crystal  symmetry  theory  solar absorptivity of the opaque material [%]
Y3MgIn6AsN2  I-4c2  ML-r2SCAN  39
RuY2Ga8  C2/m  ML-r2SCAN  40
Sm3TlN  P-3m1  ML-r2SCAN  51
MnSn5  I4/mcm  ML-r2SCAN  23
Ti2Ni2Pd  P4/mbm  ML-r2SCAN  42
Mg2Au3Zn  Cmmm  ML-r2SCAN  17
arsenic  Cmmm  ML-r²SCAN+rVV10  46
EuTl3  Pm-3m  ML-r2SCAN  20
Cu2Si  C2/m  ML-r2SCAN  32
Ti5Mn4Ga  P4/mmm  ML-r2SCAN  44
Sn3WRh2  P4/mmm  ML-r2SCAN  41
ScCu14In  P4/mmm  ML-r2SCAN  27
Hf4ZrPd  C2/m  ML-r2SCAN  39
Mg6RhAu2  P-3m1  ML-r2SCAN  26
Ni2InBi  Cmcm  ML-r2SCAN  37
NbMn2Rh3  Cmmm  ML-r2SCAN  42
BaPd2Sn2  I4/mmm  ML-r2SCAN  40
TiCrP  P-62m  ML-r2SCAN  43
GdPt2Ge2  P4/nmm  ML-r2SCAN  43
Co15RuAl15B  Pc  ML-r2SCAN  47
Y3CS2  P-3m1  ML-r2SCAN  60
Sn3Ni2PtZn3  Pm  ML-r2SCAN  34
Ge5SeS4  C2/m  ML-r2SCAN  39
Mg2BiAs  P63/mmc  ML-r2SCAN  50